* monoclinic LaCa<sub>2</sub>Sr<sub>8</sub> (C2/m, no. 12): ML-r²SCAN stiffness coefficient c<sub>66</sub> 9.6 GPa
* orthorhombic SnLi<sub>4</sub>Te<sub>4</sub> (Pnma, no. 62): ML-r²SCAN stiffness coefficient c<sub>66</sub> 9.2 GPa
* β-TaBiO<sub>4</sub>: ML-r²SCAN stiffness coefficient c<sub>66</sub> 62.6 GPa
* monoclinic Cr<sub>5</sub>AgS<sub>8</sub> (C2/m, no. 12): ML-r²SCAN stiffness coefficient c<sub>66</sub> 36.9 GPa
* tetragonal Ni<sub>6</sub>Co<sub>3</sub>TiU<sub>3</sub> (I-42m, no. 121): ML-r²SCAN stiffness coefficient c<sub>66</sub> 62.2 GPa
* tetragonal Sn<sub>5</sub>Ni<sub>8</sub>Si (I-4, no. 82): ML-r²SCAN stiffness coefficient c<sub>66</sub> 52.6 GPa
* CoHf6Cr (P4/mmm): ML-r²SCAN stiffness coefficient c<sub>66</sub> 59.7 GPa
* AgThO(AsO4) (C2/c): ML-r²SCAN stiffness coefficient c<sub>66</sub> 18.5 GPa
* orthorhombic Ir<sub>4</sub>Y<sub>3</sub>Si<sub>4</sub> (Immm, no. 71): ML-r²SCAN stiffness coefficient c<sub>66</sub> 95.1 GPa
* monoclinic AuAsSb<sub>2</sub> (C2/m, no. 12): ML-r²SCAN+rVV10 stiffness coefficient c<sub>66</sub> 32.7 GPa
* orthorhombic Cu<sub>3</sub>Al<sub>4</sub> (Immm, no. 71): ML-r²SCAN stiffness coefficient c<sub>66</sub> 74.6 GPa
* Sr2InAsS (P21/c): ML-r²SCAN+rVV10 stiffness coefficient c<sub>66</sub> 24.0 GPa
* monoclinic Ti<sub>3</sub>CTe<sub>3</sub> (P2<sub>1</sub>/m, no. 11): ML-r²SCAN stiffness coefficient c<sub>66</sub> 38.6 GPa
* tetragonal SnMg<sub>2</sub>ScN (P-4, no. 81): ML-r²SCAN stiffness coefficient c<sub>66</sub> 69.8 GPa
* orthorhombic ReVO<sub>4</sub> (Pna2<sub>1</sub>, no. 33): ML-r²SCAN+U stiffness coefficient c<sub>66</sub> 151.7 GPa
* tetragonal Mn<sub>2</sub>CuF<sub>11</sub> (I4/mcm, no. 140): ML-r²SCAN stiffness coefficient c<sub>66</sub> 38.2 GPa